Estimated by a model fitted to DFT

| compound | method | work of separation (WoS) [J/m^2] |
|---|---|---|
| ZrMo2(111)/NbGa3(001) junction | ML-estimated r2SCAN+rVV10 | 4.43 |